ML-r2SCAN+U predicts that monoclinic PbZn₃(P₂O₇)₂ in P2₁/c has an elastic constant (C13) of 66 GPa.
ML-r2SCAN+U+rVV10 predicts that triclinic AlCrFe₂O₂F₁₃ in P1̄ has an elastic constant (C13) of 17 GPa.
ML-r2SCAN+U and HSE06 gives trigonal Rb₆Co₃Rh₃WF₂₆ in P312 an elastic constant (C13) of 22 GPa.
ML-r²SCAN predicts that tetragonal Th₉MnIn₂ in P4/mmm has an elastic constant (C13) of 48 GPa.
ML-r²SCAN gives La10Ga12Ge18Pd2Rh3 in P1 an elastic constant (C13) of 55 GPa.
ML-r²SCAN predicts that La3Si7As3Pd9 in Amm2 has an elastic constant (C13) of 98 GPa.
ML-r²SCAN gives orthorhombic V₃Cr₂B₆ in Cmmm an elastic constant (C13) of 141 GPa.
ML-r²SCAN predicts that YIn8 in I4/mmm has an elastic constant (C13) of 42 GPa.
ML-r²SCAN predicts that tetragonal Ge₂InSiBi₄ in I4̄2m has an elastic constant (C13) of 35 GPa.
ML-r²SCAN predicts that VPd6Cu2 in P-62m has an elastic constant (C13) of 132 GPa.
ML-r²SCAN gives Zr4FeGa3 in Pmm2 an elastic constant (C13) of 69 GPa.
ML-r2SCAN+rVV10 predicts that Tb6SnTe12Ir2Pb4 in R3 has an elastic constant (C13) of 34 GPa.
ML-r2SCAN+U gives monoclinic Sr₃CrTi₂O₉ in C2/m an elastic constant (C13) of 108 GPa.
ML-r²SCAN predicts that tetragonal Ba₅B₄TeSe₁₄ in P4/mnc has an elastic constant (C13) of 22 GPa.
ML-r²SCAN predicts that tetragonal TiAl₇Zn₉Ga₃Sn₁₂ in I4/mmm has an elastic constant (C13) of 46 GPa.
ML-r²SCAN predicts that monoclinic Y₃Sn₇BiP₁₂O₅₀ in Cm has an elastic constant (C13) of 55 GPa.
ML-r²SCAN predicts that orthorhombic NbHfRhPt in Pmmm has an elastic constant (C13) of 172 GPa.
ML-r²SCAN predicts that monoclinic ZrSr₂ZnAl₄ in Pm has an elastic constant (C13) of 29 GPa.
ML-r2SCAN+U predicts that Mn2CoSn3HF14 in C2/m has an elastic constant (C13) of 24 GPa.
ML-r²SCAN gives monoclinic Ti₆MnLa₅ in P2/m an elastic constant (C13) of 32 GPa.
ML-r²SCAN gives tetragonal SrNiIr₂Si in P4/nmm an elastic constant (C13) of 114 GPa.
ML-r2SCAN+rVV10 gives monoclinic Ag₂TeF₈ in C2/m an elastic constant (C13) of 24 GPa.
ML-r²SCAN predicts that Sc8BSe4S3 in Pm has an elastic constant (C13) of 52 GPa.
ML-r²SCAN gives orthorhombic LaScSbGe in Amm2 an elastic constant (C13) of 41 GPa.
ML-r²SCAN predicts that monoclinic Be₃(AsO₄)₂ in C2/c has an elastic constant (C13) of 43 GPa.
ML-r2SCAN+rVV10 predicts that triclinic Si₅H₆Br₂S₅ in P1̄ has an elastic constant (C13) of 4 GPa.
ML-r²SCAN gives orthorhombic Ni₄MgGe in Pmc2₁ an elastic constant (C13) of 112 GPa.
ML-r2SCAN+rVV10 predicts that monoclinic SbSmP₂Se₆ in Pm has an elastic constant (C13) of 17 GPa.
ML-r²SCAN predicts that monoclinic Y₁₁Al₃GeC₂ in P2/m has an elastic constant (C13) of 35 GPa.
ML-r2SCAN+rVV10 gives triclinic CdP₂H₄Se₄ in P1 an elastic constant (C13) of 10 GPa.
ML-r²SCAN predicts that orthorhombic SrMgInPt in Cmcm has an elastic constant (C13) of 39 GPa.
ML-r²SCAN predicts that tetragonal Sc₄Fe₃Pd in P4/mmm has an elastic constant (C13) of 59 GPa.